{"compound": "NbS7Sc18Te6", "space_group": "P-4m2, no. 115", "method": "ML-r²SCAN", "remark": "without LO-TO splitting", "highest zone-center phonon [cm-1]": 358}
{"compound": "FeNaO10RbSi4", "space_group": "P-1, no. 2", "method": "ML-r²SCAN+U", "remark": "without LO-TO splitting", "highest zone-center phonon [cm-1]": 1140}
{"compound": "Ag8Al16Cu7RhS32", "space_group": "P-42m, no. 111", "method": "ML-r²SCAN+rVV10", "remark": "without LO-TO splitting", "highest zone-center phonon [cm-1]": 498}
{"compound": "ordered CdSe0.2S0.8", "space_group": "R3m, no. 160", "method": "ML-r²SCAN+rVV10", "remark": "without LO-TO splitting", "highest zone-center phonon [cm-1]": 298}
{"compound": "Al2EuSe4", "space_group": "Cccm, no. 66", "method": "ML-r²SCAN", "remark": "without LO-TO splitting", "highest zone-center phonon [cm-1]": 436}
{"compound": "In2Li2O16TeW3", "space_group": "Cm, no. 8", "method": "ML-r²SCAN", "remark": "without LO-TO splitting", "highest zone-center phonon [cm-1]": 929}
{"compound": "Co8O7Se18Si2Sr3Tl20", "space_group": "R3m, no. 160", "method": "ML-r²SCAN+U", "remark": "without LO-TO splitting", "highest zone-center phonon [cm-1]": 741}
{"compound": "GeO6PoTi", "space_group": "Pc, no. 7", "method": "ML-r²SCAN", "remark": "without LO-TO splitting", "highest zone-center phonon [cm-1]": 788}
{"compound": "O8P2RaV", "space_group": "C2/m, no. 12", "method": "ML-r²SCAN+U", "remark": "without LO-TO splitting", "highest zone-center phonon [cm-1]": 1182}
{"compound": "Ga14Mn2Sc", "space_group": "P2_1/m, no. 11", "method": "ML-r²SCAN", "remark": "without LO-TO splitting", "highest zone-center phonon [cm-1]": 287}
{"compound": "CdCl9Cs3U", "space_group": "R3m, no. 160", "method": "ML-r²SCAN+U+rVV10", "remark": "without LO-TO splitting", "highest zone-center phonon [cm-1]": 305}
{"compound": "AgCrO6Sr2", "space_group": "I4/m, no. 87", "method": "ML-r²SCAN", "remark": "without LO-TO splitting", "highest zone-center phonon [cm-1]": 711}
{"compound": "Ba3O2", "space_group": "I4_1md, no. 109", "method": "ML-r²SCAN", "remark": "without LO-TO splitting", "highest zone-center phonon [cm-1]": 328}
{"compound": "F7Tl4V", "space_group": "C2/m, no. 12", "method": "ML-PBEsol+U", "remark": "without LO-TO splitting", "highest zone-center phonon [cm-1]": 519}
{"compound": "Cr5Mn2O12Sb", "space_group": "P-3m1, no. 164", "method": "ML-r²SCANh", "remark": "without LO-TO splitting", "highest zone-center phonon [cm-1]": 726}
{"compound": "ErFe2In3O8", "space_group": "Pn-3m, no. 224", "method": "ML-r²SCAN+U", "remark": "without LO-TO splitting", "highest zone-center phonon [cm-1]": 639}
{"compound": "AgCdGaTe3", "space_group": "Cm, no. 8", "method": "ML-HSEsol", "remark": "without LO-TO splitting", "highest zone-center phonon [cm-1]": 215}
{"compound": "Li2PtS3", "space_group": "C2/m, no. 12", "method": "ML-r²SCAN", "remark": "without LO-TO splitting", "highest zone-center phonon [cm-1]": 376}
{"compound": "Ac3MgO", "space_group": "Pm-3m, no. 221", "method": "ML-r²SCAN", "remark": "without LO-TO splitting", "highest zone-center phonon [cm-1]": 259}
{"compound": "CuNb2O6", "space_group": "Pmn2_1, no. 31", "method": "ML-r²SCAN", "remark": "without LO-TO splitting", "highest zone-center phonon [cm-1]": 885}
{"compound": "InNO4", "space_group": "Aem2, no. 39", "method": "ML-r²SCANh", "remark": "without LO-TO splitting", "highest zone-center phonon [cm-1]": 1615}
{"compound": "CaMg5O6", "space_group": "C2/m, no. 12", "method": "ML-r²SCAN", "remark": "without LO-TO splitting", "highest zone-center phonon [cm-1]": 613}
{"compound": "Mg7O20Pt8SnZr4", "space_group": "Pm, no. 6", "method": "ML-r²SCAN", "remark": "without LO-TO splitting", "highest zone-center phonon [cm-1]": 728}
{"compound": "Zn2As2O7", "space_group": "P-3", "method": "ML-r²SCAN+rVV10", "remark": "without LO-TO splitting", "highest zone-center phonon [cm-1]": 922}